Calculated results with some random noise added

compound & symmetry & system & functional & remark & result \\
\hline
rutile TiO$_2$ & - & Al substitutional on Ti neighboring a Mg substitutional on Ti & approximate HSE06 & sensitive to the host's soft mode; the host may rearrange around Al_Ti–Mg_Ti(+1) & pairing energy for $\mathrm{Al_{Ti}}^{•}$ + $\mathrm{Mg_{Ti}}^{×}$ ⇌ ($\mathrm{Al_{Ti}}$–$\mathrm{Mg_{Ti}}$)$^{•}$ (positive = bound) 0.71 eV \\
alpha-Ge & - & substitutional Bi neighboring substitutional In & approximate HSE06 & - & pairing energy for $\mathrm{Bi_{Ge}}^{•}$ + $\mathrm{In_{Ge}}$′ ⇌ ($\mathrm{Bi_{Ge}}$–$\mathrm{In_{Ge}}$)$^{×}$ (positive = bound) 0.5 eV \\
Si-I & - & substitutional B neighboring interstitial Li & approximate HSE06 & - & pairing energy for $\mathrm{B_{Si}}$′ + $\mathrm{Li_{i}}^{•}$ ⇌ ($\mathrm{B_{Si}}$–$\mathrm{Li_{i}}$)$^{×}$ (positive = bound) 0.39 eV \\
wurtzite AlN & P63mc & Hf on Al's site next to Sc on Al's site & approximate HSE06 & - & pairing energy for Fermi energy at the valence band edge (positive = bound) 0.07 eV \\